Machine-learning estimates, not calculations

| crystal | space group | system | theory | remark | result |
|---|---|---|---|---|---|
| m-ZrO<sub>2</sub> | - | Ti-Be pair (Ti<sub>Zr</sub>–Be<sub>i</sub>) | surrogate hybrid DFT (HSE06) | shallow levels aren't counted | (2+/+) thermodynamic transition level above the valence band edge 3.1 eV |
| 2H-MoS<sub>2</sub> | #194 | Sn-Na pair (Sn<sub>Mo</sub>–Na<sub>i</sub>) | estimated hybrid DFT (HSE06) | - | binding energy for Sn<sub>Mo</sub>[2−] + Na<sub>i</sub>[+] ⇌ (Sn<sub>Mo</sub>–Na<sub>i</sub>)[−] (positive if bound) 0.93 eV |
| 4H-SiC | - | Co-H pair (Co<sub>i</sub>–H<sub>i</sub>) | estimated hybrid DFT (HSE06) | shallow levels aren't counted | (0/−) thermodynamic transition level above the valence band edge 3.09 eV |
| wurtzite GaN | - | W-N pair (W<sub>Ga</sub>–N<sub>i</sub>) | ML-predicted hybrid DFT (HSE06) | - | binding energy for W<sub>Ga</sub>[2+] + N<sub>i</sub>[+] ⇌ (W<sub>Ga</sub>–N<sub>i</sub>)[3+] (positive if bound) -0.06 eV |
| diamond-cubic Si | #227 | interstitial Fe (Fe<sub>i</sub>) diffusion, charge state +2 | ML-estimated DFT (r2SCAN) | - | migration barrier 0.69 eV |
| alpha-quartz GeO<sub>2</sub> | #152 | Sr-Cr pair (Sr<sub>Ge</sub>–Cr<sub>i</sub>) | estimated hybrid DFT (HSE06) | - | binding energy for neutral defects (positive if bound) 6.17 eV |
| h-BN | #194 | In-Ta pair (InB–TaB) | ML-hybrid DFT (HSE06) | shallow levels aren't counted | (2+/+) thermodynamic transition level above the valence band edge 2.18 eV |
| α-Al2O3 | R-3c | Lu on Al's site next to N on O's site | estimated hybrid DFT (HSE06) | shallow levels aren't counted | (3+/+) thermodynamic transition level above the valence band edge 1.1 eV |
| zincblende BAs | #216 | interstitial Mn (Mn<sub>i</sub>) diffusion, charge state +2 | surrogate DFT (r2SCAN) | - | migration barrier 1.88 eV |
| cubic CdTe | - | Mg-P pair (MgCd–PTe) | ML-predicted hybrid DFT (HSE06) | - | binding energy for p-type limit, E<sub>F</sub> = E<sub>v</sub> (positive if bound) 0.29 eV |
| monoclinic InGaZnO<sub>4</sub> (indium gallium zinc oxide) | #10 | Sb-W pair (SbGa–WGa), ordered alloy structure | surrogate hybrid DFT (HSE06) | shallow levels aren't counted | (5+/4+) thermodynamic transition level above the valence band edge 1.51 eV |
| w-AlN | - | As-Mo pair (AsAl–MoAl) | surrogate hybrid DFT (HSE06) | - | binding energy for As<sub>Al</sub>[2+] + Mo<sub>Al</sub>[3+] ⇌ (As<sub>Al</sub>–Mo<sub>Al</sub>)[5+] (positive if bound) -2.85 eV |